Surrogate-model predictions for known or invented materials (not first-principles results):

ML-r2SCAN meta-GGA run on rhombohedral Ag3AsO4 in R3c finished: rigidity modulus = 11 GPa
ML-r2SCAN meta-GGA run on CoPd3 in I4/mmm finished: rigidity modulus = 64 GPa